Machine-learning estimates for possibly hypothetical materials (not simulated directly).

When selenium in copper at 900 K is calculated with ML-r2SCAN meta-GGA, the free energy of grain boundary segregation is -0.78 eV.

We ran ML-r2SCAN meta-GGA on Zr in Ir at 900 K and found that its free energy of grain boundary segregation is -0.73 eV.

We ran ML-r2SCAN meta-GGA on thallium in copper at 450 K and found that its free energy of grain boundary segregation is -0.76 eV.

When gold in copper at 650 K is calculated with ML-r2SCAN meta-GGA, the free energy of grain boundary segregation is -0.33 eV.

When vanadium in platinum at 700 K is calculated with ML-r2SCAN meta-GGA, the free energy of grain boundary segregation is 0.01 eV.

We ran ML-r2SCAN meta-GGA on yttrium in silver at 550 K and found that its free energy of grain boundary segregation is -0.42 eV.

We ran ML-r2SCAN meta-GGA on tantalum in nickel at 800 K and found that its free energy of grain boundary segregation is -0.50 eV.

When Au in Al at 800 K is calculated with ML-r2SCAN meta-GGA, the free energy of grain boundary segregation is -0.43 eV.

We ran ML-r2SCAN meta-GGA on molybdenum in palladium at 800 K and found that its free energy of grain boundary segregation is -0.16 eV.

We ran ML-r2SCAN meta-GGA on oxygen in ruthenium at 600 K and found that its free energy of grain boundary segregation is -1.46 eV.

We ran ML-r2SCAN meta-GGA on thallium in molybdenum at 900 K and found that its free energy of grain boundary segregation is -1.31 eV.

We ran ML-r2SCAN meta-GGA on yttrium in copper at 650 K and found that its free energy of grain boundary segregation is -1.43 eV.

When Cd in Rh at 550 K is calculated with ML-r2SCAN meta-GGA, the free energy of grain boundary segregation is -0.60 eV.

When Mg in Ag at 600 K is calculated with ML-r2SCAN meta-GGA, the free energy of grain boundary segregation is -0.14 eV.

We ran ML-r2SCAN meta-GGA on Pd in Ir at 700 K and found that its free energy of grain boundary segregation is -0.33 eV.

When chromium in silver at 750 K is calculated with ML-r2SCAN meta-GGA, the free energy of grain boundary segregation is -0.03 eV.